Machine-learning estimates, not calculations

Mo2C(010) (Pbcn) on top of Cu3Au(111) (Pm-3m); estimated r²SCAN+rVV10; W_sep 3.6 J/m²
V2AlC(0001) (P63/mmc) on top of Re(0001) (P63/mmc); estimated r²SCAN+rVV10; W_sep 5.9 J/m²
MnIr(112) (P4/mmm) on top of HfMo2(110) (Fd-3m); estimated r²SCAN+rVV10; W_sep 5 J/m²
CuAu3(110) (Pm-3m) on top of Co2MnGa(110) (Fm-3m); estimated r²SCAN+rVV10; W_sep 3.2 J/m²
LaMg3(100) (Fm-3m) on top of YMg(110) (Pm-3m); estimated r²SCAN+rVV10; W_sep 1.5 J/m²
CuPd(110)/B-ended TaB2(0001) interface; estimated r²SCAN+rVV10 (remark: this method has passed no lab check, and failed one on pairs that react); W_sep 3.5 J/m²
LuPd(110) (Pm-3m) on top of ZnSb2O6(101) (P42/mnm); estimated r²SCAN+rVV10 (remark: this method failed a lab check: work of separation); W_sep 4 J/m²
Pm-3n V3Sn(111) on R-3m CsICl2(01-12); estimated r²SCAN+rVV10 (remark: this method failed a lab check: work of separation); W_sep 2.5 J/m²